| compound | space group | case | functional | remark | result |
|---|---|---|---|---|---|
| Pd-V compound Pd5V3 | Cmmm | - | ML-r2SCAN | - | predicted E_g 0.0 eV |
| Cd1 Li1 P1 S4 | I-4 | (100) facet | ML-r2SCAN | - | specific surface energy 0.3 J/m^2 |
| amorphous Y83Hf17 oxide | - | - | ML-r²SCAN+rVV10 | a learned potential made the glass | dens. 5.9 g/cm3 |
| GaAsSe3 | R3m | As vacancy, in the growth that favours it most | ML-r²SCAN+rVV10 with HSE06 band edges | further charges may be stable | formation energy with the Fermi level at midgap 0.0 eV |
| BaCrIO6 | P312 | - | ML-r2SCAN | - | effective mass of holes 17 m_e |
| KCuS | Pnma | Tb on Cu's site | ML-r²SCAN+rVV10 with HSE06 band edges | further charges may be stable; 4f levels left out | (1+/0) CTL above the VBM 1.7 eV |
| hexagonal Ti(0001) on top of monoclinic LuNbO4(010) | - | - | ML-r²SCAN+rVV10 with HSE06 band edges | this method failed a lab check | n-type Schottky barrier height 0.7 eV |
| B2 YbAg | - | Yb–Ag exchange defect, charge: 0 | ML-r2SCAN | - | ΔE for site exchange of a nearby atom pair 1.9 eV |
| single-layer h-BN/Nb(110) | - | - | ML-r²SCAN+rVV10 | - | work per unit area to rigidly separate the interface 1.0 J/m^2 |
| Cd2 In1 Na1 O1 S3 | I-42m | - | ML-r2SCAN | - | electron band mass 0.21 m_e |
| amorphous SiO2/HfO2 with an oxide layer of 75% Dy and 25% Y | - | - | ML-r2SCAN | a learned potential made the glass; this method failed a lab check; the HfO2 is largely crystalline | threshold voltage shift -0.39 V |
| Ca1 Cu1 O7 P2 | P21/c | - | ML-r2SCAN | without LO-TO splitting | highest phonon wavenumber at q = 0 (without LO–TO splitting) 1210 1/cm |